At the ML-DFT (r2SCAN) level, tetragonal silver yttrium indium sulfide Ag2YInS4 (No. 82) shows a mean electron mass of 0.28 electron masses.

According to ML-DFT (r2SCAN), rhombohedral calcium manganese cadmium oxide Ca2MnCd3O6 (No. 160) has a mean electron mass of 0.29 electron masses.

According to ML-r2SCAN+rVV10, monoclinic francium rubidium thallium bromide FrRb3Tl2Br6 (No. 12) has a mean electron mass of 0.56 electron masses.

At the ML-DFT (r2SCAN) level, rhombohedral Cs2KCl3O6 (No. 160) shows a mean electron mass of 1.97 electron masses.

At the ML-r2SCAN+rVV10 level, triclinic C18H16F2N4Pd (No. 2) shows a mean electron mass of 7.3 electron masses.

According to ML-r2SCAN+rVV10, Ba3Li8Cu2Si5S18 (P3) has a mean electron mass of 0.89 electron masses.

According to ML-DFT (r2SCAN), orthorhombic Sr5As2S2 (No. 62) has a mean electron mass of 0.32 electron masses.

At the ML-DFT (r2SCAN) level, orthorhombic AcNpO4F2 (No. 17) shows a mean electron mass of 40 electron masses.

According to ML-DFT (r2SCAN), tetragonal ordered Ba0.5Sr0.5Nb2O6 (No. 123) has a mean electron mass of 0.48 electron masses.

According to ML-r2SCAN+rVV10, triclinic Sr7Y3Ga3BS17 (No. 1) has a mean electron mass of 3.5 electron masses.

At the ML-DFT (r2SCAN) level, monoclinic Ca3MgZn3CdO8 (No. 14) shows a mean electron mass of 0.36 electron masses.

At the ML-DFT (r2SCAN) level, orthorhombic KRbSrPuF8 (No. 43) shows a mean electron mass of 36 electron masses.